Neural-network predictions for possibly hypothetical materials (not first-principles results):

Task: estimate the ML-r2SCAN result for Rb4CaMg3As4O16 (space group Cc, #9) (temp. 300 K).
Answer: phonon thermal conductivity of the isotopically pure crystal 0.97 W/mK

Q: What does ML-RPBE give for the (11-1) surface of Ni5B (space group P21/c)?
A: The work function is 4.65 eV.